Estimates for ideal, clean interfaces

{"formula": "Im-3m chromium (110)/I4/m Hf5Te4 (110) stack", "xc": "ML-predicted r2SCAN+rVV10", "interface separation energy [J/m²]": 2.01}
{"formula": "Fm-3m Al(111) on I-42d SiO2(110)", "xc": "ML-predicted r2SCAN+rVV10", "remark": "this method failed a lab check: work of separation", "interface separation energy [J/m²]": 1.48}
{"formula": "R-3c Al6Ge5(10-11) on C2/c Nb2O5(100)", "xc": "ML-predicted r2SCAN+rVV10", "interface separation energy [J/m²]": 1.37}
{"formula": "Pm-3n trivanadium silicide (100)/P63/mmc AuSn (10-11) stack", "xc": "ML-predicted r2SCAN+rVV10", "interface separation energy [J/m²]": 2.89}
{"formula": "P4/nmm thorium oxyselenide (001)/Pnma antimony trisulfide (100) stack", "xc": "ML-predicted r2SCAN+rVV10", "interface separation energy [J/m²]": 0.22}
{"formula": "Fm-3m CaSe(100) on P4/nmm BaZrN2(001)", "xc": "ML-predicted r2SCAN+rVV10", "interface separation energy [J/m²]": 0.96}
{"formula": "P63/mmc zirconium (0001)/P63mc cadmium selenide (10-10) stack", "xc": "ML-predicted r2SCAN+rVV10", "remark": "this method failed a lab check: work of separation", "interface separation energy [J/m²]": 1.92}
{"formula": "I4/mmm La2BiO2(103) on F-43m InSb(110)", "xc": "ML-predicted r2SCAN+rVV10", "remark": "this method failed a lab check: work of separation", "interface separation energy [J/m²]": 0.63}